Machine-learning estimates, not calculations

cubic diamond (C), complex of substitutional O and substitutional Ag by estimated HSE (remark: shallow levels aren't counted) -> transition level above valence band (+1/0) 1.33 eV
α-quartz SiO2 (P3_221), complex of an Y dopant on a Si site and a Se dopant on an O site by ML-HSE (remark: shallow levels aren't counted) -> transition level above valence band (+3/+2) 0.88 eV
wurtzite AlN (P63mc), La on Al's site next to Si on Al's site by ML-HSE (remark: shallow levels aren't counted) -> transition level above valence band (0/-1) 5.34 eV
hexagonal BN, complex of a Sc dopant on a B site and an In dopant on a B site by ML-HSE (remark: shallow levels aren't counted) -> transition level above valence band (+1/0) 0.79 eV